Machine-learning estimates, not calculations

Calculations on the cubic Pd13Te3 (111)/α-Ga (100) interface with surrogate r2SCAN+rVV10 yield a work of separation of 3.17 J/m².
With surrogate r2SCAN+rVV10, we obtain for the α-Pt2Si (101)/X1-La2SiO5 (100) interface (remark: this method failed a lab check: work of separation) a work of separation of 1.04 J/m².
With surrogate r2SCAN+rVV10, we obtain for the tetragonal V3B2 (201)/cubic BaZrO3 (110) interface (remark: this method failed a lab check: work of separation) a work of separation of 2.57 J/m².
With surrogate r2SCAN+rVV10, we obtain for the TaN (10-10) (P-62m)/monoclinic SrAl4O7 (001) interface (remark: this method failed a lab check: work of separation) a work of separation of 2.29 J/m².
Calculations on the fcc Ag (100)/β′-NbRu (101) interface with surrogate r2SCAN+rVV10 yield a work of separation of 2.83 J/m².
Calculations on the orthorhombic CaAg (010)/half-Heusler YPtSb (110) interface with surrogate r2SCAN+rVV10 (remark: this method failed a lab check: work of separation) yield a work of separation of 1.61 J/m².
With surrogate r2SCAN+rVV10, we obtain for Li (110) in contact with Sc-terminated ScB2 (0001) (remark: this method has passed no lab check, and failed one on pairs that react) a work of separation of 1.61 J/m².
With surrogate r2SCAN+rVV10, we obtain for the tetragonal CuAl2 (211)/bcc Ra (110) interface a work of separation of 1.52 J/m².
With surrogate r2SCAN+rVV10, we obtain for the hexagonal Ru7B3 (0001)/trigonal SnS2 (0001) interface (remark: this method failed a lab check: work of separation) a work of separation of 3.02 J/m².
With surrogate r2SCAN+rVV10, we obtain for the orthorhombic KCuO2 (110)/rhombohedral RbErO2 (10-14) interface a work of separation of 0.62 J/m².
Calculations on TiAl (101) in contact with MgO (110) with surrogate r2SCAN+rVV10 (remark: this method failed a lab check: a work of adhesion's change between two substrates) yield a work of separation of 1.92 J/m².
Calculations on the L10 NbIr (100)/tetragonal CdZnTe2 (100) [zincblende (110)] interface with surrogate r2SCAN+rVV10 (remark: this method failed a lab check: work of separation) yield a work of separation of 1.97 J/m².
With surrogate r2SCAN+rVV10, we obtain for the hexagonal TaB2 (0001)/loellingite FeAs2 (001) interface (remark: this method failed a lab check: work of separation) a work of separation of 4.33 J/m².
With surrogate r2SCAN+rVV10, we obtain for Pm-3m LuPd(110) on P63/mmc Be(0001) a work of separation of 2.88 J/m².
Calculations on the cubic Si (100)/orthorhombic RuGa2 (111) interface with surrogate r2SCAN+rVV10 yield a work of separation of 1.97 J/m².
With surrogate r2SCAN+rVV10, we obtain for the orthorhombic YGe3 (010)/β-ZrMo2O8 (001) interface (remark: this method failed a lab check: work of separation) a work of separation of 2.83 J/m².
Calculations on the hexagonal Sr (0001)/orthorhombic Ir3Si4 (100) interface with surrogate r2SCAN+rVV10 yield a work of separation of 2.34 J/m².
With surrogate r2SCAN+rVV10, we obtain for the bcc Cs (100)/trigonal IrGe4 (10-11) interface a work of separation of 1.25 J/m².
Calculations on Pnma PdGe(101) on P63/mmc Lu(10-10) with surrogate r2SCAN+rVV10 yield a work of separation of 3.31 J/m².
Calculations on Cmcm YGe(010) on P213 RuSi(110) with surrogate r2SCAN+rVV10 (remark: this method failed a lab check: work of separation) yield a work of separation of 2.7 J/m².
With surrogate r2SCAN+rVV10, we obtain for the monoclinic Gd3BiO3 (001)/orthorhombic GeAsSe (001) interface a work of separation of 0.55 J/m².
Calculations on the C49 ZrSi2 (010)/tetragonal AlGaAs2 (001) [zincblende (100)] interface with surrogate r2SCAN+rVV10 (remark: this method failed a lab check: work of separation) yield a work of separation of 2.27 J/m².
Calculations on NiAl (110) in contact with Sr2TiO4 (001) with surrogate r2SCAN+rVV10 (remark: this method failed a lab check: a work of adhesion's change between two substrates) yield a work of separation of 1.05 J/m².
With surrogate r2SCAN+rVV10, we obtain for Pnma TiB(210) on P-6m2 NbN(10-10) a work of separation of 3.22 J/m².
Calculations on P63/mmc Lu(0001) on P63mc PbI2(0001) with surrogate r2SCAN+rVV10 (remark: this method failed a lab check: work of separation) yield a work of separation of 1.22 J/m².
Calculations on the cubic TiRu (110)/rhombohedral NaRhO2 (10-14) interface with surrogate r2SCAN+rVV10 (remark: this method failed a lab check: work of separation) yield a work of separation of 3.29 J/m².
Calculations on Cu (111) in contact with WSi2 (101) with surrogate r2SCAN+rVV10 (remark: this method has passed no lab check, and failed one on pairs that react) yield a work of separation of 3.38 J/m².
Calculations on the L10 MnPt (110)/rock-salt PaN (111) interface with surrogate r2SCAN+rVV10 yield a work of separation of 3.53 J/m².
With surrogate r2SCAN+rVV10, we obtain for the orthorhombic Pt3Ge2 (001)/rhombohedral Sb2Te3 (0001) interface (remark: this method failed a lab check: work of separation) a work of separation of 0.54 J/m².
With surrogate r2SCAN+rVV10, we obtain for the B2 YAg (100)/tetragonal ZnGa2S4 (100) interface (remark: this method failed a lab check: work of separation) a work of separation of 2.89 J/m².
Calculations on P42/mnm TiO2(101) on Pnma SnSe(100) with surrogate r2SCAN+rVV10 yield a work of separation of 0.41 J/m².
Calculations on the fcc Ni (100)/FeB-type ZrGe (110) interface with surrogate r2SCAN+rVV10 yield a work of separation of 3.37 J/m².